These notes report only estimates from a machine-learned model of what the named methods would give, not calculations or measurements. Some random noise has been added.

For the Al(001)/MgO(001) (rock salt structure) boundary decorated with Mg at 0.90 monolayer coverage (remark: this method failed a lab check: a work of adhesion's change between two substrates), the ML-predicted r2SCAN+rVV10 separation energy per unit area (after relaxation, impurity kept on the side that minimizes the energy) is 0.61 J/m².
The value we adopt for the ML-predicted HSE06 neutral binding energy (referenced to the two isolated neutral defects, positive if pairing is favoured) of the centre in SiGe resulting from the capture of an interstitial Cu atom by a vacant Ge site is 3.1 eV.
Q: What is the ML-predicted r2SCAN relaxed work of adhesion for CuPd(110)/X1 oxyorthosilicate-type La2SiO5(-101) with O at 13.8 atoms per nm² between film and substrate (remark: not checked against measurements)? A: about 0.9 J/m2.
The ML-predicted HSE06 result for the binding energy (drop in energy from two distant neutral defects to one neutral pair) of one B atom in place of a host Si atom in the first coordination shell of Br substituting for Si in Si (Fd-3m) is 1.92 eV.
The binding energy (drop in energy from two distant neutral defects to one neutral pair) that ML-predicted HSE06 assigns to In0.5Ga0.5As, with In and Ga in alternate (001) planes (the real alloy is mostly random) with the Ga vacancy sitting right next to Ni substituting for Ga is 0.3 eV.
Property: neutral-interstitial binding energy; system: a single Hf interstitial held at a vacancy whose nearest neighbours include two Sb in silicon; ML-predicted HSE06 value: about 2.42 eV.
The ML-predicted r2SCAN data give the work of separation after relaxation for the Ru(0001)-on-spinel-type MgGa2O4(001) interface carrying 9.4 atoms of Cr per square nanometre (remark: not checked against measurements) as about 1.9 J/m2.
Density functional theory with ML-predicted r2SCAN puts the solute segregation energy (energy with the dopant at its preferred interface site less that with it in the semiconductor) for a substitutional As atom at the interface of Zr3Au on Si(110) (remark: an idealized interface) at -1.3 eV.
